A fitted model's guesses for real and hypothetical materials

When Ca2PaN3 in Cmcm is calculated with ML-r2SCAN, the hole mass is 1.0 m0. We ran ML-r2SCAN on Sb12IrO20 in C2/c and found that its r2SCAN high-frequency relative permittivity is 5.5.